Surrogate-model predictions

Compound	Space group	Case	Functional	Result
m-HfO2	-	bromine dopant on an oxygen site neighboring an interstitial hydrogen atom	ML-predicted HSE06 hybrid DFT	binding energy (positive if they attract) (Br_O(+1) + H_i(-1) → Br_O–H_i(0)) 0.58 eV
wurtzite GaN	P63mc	interstitial Cu next to interstitial Fe	estimated HSE06 hybrid DFT	binding energy (positive if they attract) (Cu_i(+1) + Fe_i(0) → Cu_i–Fe_i(+1)) 0.53 eV
tetragonal rutile SnO2	-	nitrogen dopant on an oxygen site neighboring an yttrium dopant on a tin site	estimated HSE06 hybrid DFT	binding energy (positive if they attract) (N_O(+4) + Y_Sn(-1) → N_O–Y_Sn(+3)) 2.13 eV
wurtzite AlN	P63mc	Be on Al's site next to C on Al's site	surrogate HSE06 hybrid DFT	binding energy (positive if they attract) (Be_Al(0) + C_Al(+1) → Be_Al–C_Al(+1)) 0.85 eV
quartz (SiO2)	P3221	carbon dopant on an oxygen site neighboring a niobium dopant on a silicon site	surrogate HSE06 hybrid DFT	binding energy (positive if they attract) (C_O(+2) + Nb_Si(+1) + h⁺ → C_O–Nb_Si(+4)) -0.69 eV
m-ZrO2	-	carbon dopant on a zirconium site neighboring a tantalum dopant on a zirconium site	surrogate HSE06 hybrid DFT	binding energy (positive if they attract) (C_Zr(-4) + Ta_Zr(0) → C_Zr–Ta_Zr(-4)) 0.71 eV
2H-MoS2	P63/mmc	fluorine dopant on a sulfur site neighboring a lithium dopant on a molybdenum site	ML-predicted HSE06 hybrid DFT	binding energy (positive if they attract) (F_S(0) + Li_Mo(-2) → F_S–Li_Mo(-2)) 2.23 eV
4H-SiC	P63mc	selenium dopant on a carbon site neighboring a vanadium dopant on a silicon site	ML-estimated HSE06 hybrid DFT	binding energy (positive if they attract) (Se_C(+2) + vanadium_Si(-1) → Se_C–vanadium_Si(+1)) 1.93 eV
wurtzite ZnO	-	lanthanum dopant on a zinc site neighboring a silicon dopant on a zinc site	ML-estimated HSE06 hybrid DFT	binding energy (positive if they attract) (La_Zn(+1) + Si_Zn(+2) → La_Zn–Si_Zn(+3)) -0.81 eV
α-Al2O3	-	copper dopant on an aluminum site neighboring a gallium dopant on an aluminum site	ML-predicted HSE06 hybrid DFT	binding energy (positive if they attract) (between neutral defects) 0.09 eV
cubic diamond (C)	-	fluorine on a lattice site neighboring lithium on a lattice site	ML-HSE06 hybrid DFT	binding energy (positive if they attract) (Fermi level at the valence band's top) 4.68 eV
β-Ga2O3	-	molybdenum dopant on a gallium site neighboring a zirconium dopant on a gallium site	surrogate HSE06 hybrid DFT	binding energy (positive if they attract) (between neutral defects) 0.08 eV
HfZrO4	Pc	interstitial Li next to interstitial O, an ordered alloy	surrogate HSE06 hybrid DFT	binding energy (positive if they attract) (Li_i(+1) + O_i(0) → Li_i–O_i(+1)) 0.16 eV
h-BN	P63/mmc	lithium dopant on a boron site neighboring a silicon dopant on a boron site	ML-HSE06 hybrid DFT	binding energy (positive if they attract) (Fermi level at the valence band's top) 0.42 eV
diamond cubic Si	-	arsenic on a lattice site neighboring tantalum on a lattice site	estimated HSE06 hybrid DFT	binding energy (positive if they attract) (As_Si(+1) + Ta_Si(+1) → As_Si–Ta_Si(+2)) -0.26 eV
Si2N2O	Cmc21	beryllium dopant on a silicon site neighboring an interstitial fluorine atom	ML-predicted HSE06 hybrid DFT	binding energy (positive if they attract) (Fermi level at the conduction band's bottom) -1.92 eV